Estimates, from a fitted model

# ML-estimated tensile modulus [GPa]; ML-estimated Debye temperature [K]; ML-estimated volume modulus [GPa]; ML-estimated melting point [K]
CO$_2$Pb (P6$_3$/mmc) = 47.0 220 34.9 925
YbFe$_2$ = 109 270 97 1359
Al$_{0.8}$Sn$_{0.2}$ = 69 310 69 756
BNbV = 414 650 237 2543
Ti3AlCNb = 258 550 161 2095
Ni$_3$As$_2$ = 131 320 141 1267
C$_{0.9975}$P$_{0.0025}$ = 1149 2200 443 2415
Ca$_{0.62}$Fe$_{0.38}$O = 155 490 111 1919
ordered Mg$_{0.2}$Zn$_{0.8}$S = 78 340 73 1745
H3RbO2 = 26.3 270 19.6 522
B6Sb = 349 840 148 2145
Sr$_{0.63}$Ca$_{0.37}$Fe$_2$As$_2$ = 87 270 66 1528
Hf$_{0.25}$Ti$_{0.75}$Mn$_2$ = 214 430 146 1688
Rb$_5$Mo$_{21}$S$_{23}$ (P6$_3$/m) = 55 230 38.0 1360
NbCo = 230 380 221 1719
BaGa = 38.2 180 27.8 1023